Note: every value here is a machine-learned estimate of the named method's result; none was calculated or measured. Some random noise has been added.

For reference, the ML-estimated HSE06 defect-pair binding energy for substitutional Zr paired with substitutional Re at nearest-neighbour distance in silicon (remark: all defects neutral) is 2.1 eV.
What does ML-estimated HSE06 give for the defect-pair binding energy (all species neutral, positive for attraction) of the Ca_Ge substitutional defect as a nearest neighbour of an empty Si lattice site in SiGe, ordered as zinc blende (the real alloy is random)? 3.1 eV.
The ML-estimated HSE06 pair dissociation energy (energy needed to split the neutral pair into isolated neutral defects) for a pair of adjacent defects in silicon comprising Be on a host lattice site and vanadium on a host lattice site is about 1.5 eV.
The table lists the ML-estimated HSE06 binding energy (energy released when two neutral defects form a neutral pair) for W occupying one Si site in the first coordination shell of the Al_i defect in SiGe (F-43m) as 4.0 eV.
For the nearest-neighbour pair of one Mn atom in place of a host Ge atom and one Ta atom in place of a host Ge atom in germanium, the ML-estimated HSE06 neutral-pair binding energy (positive when the pair is more stable than its separate neutral parts) is 2.3 eV.
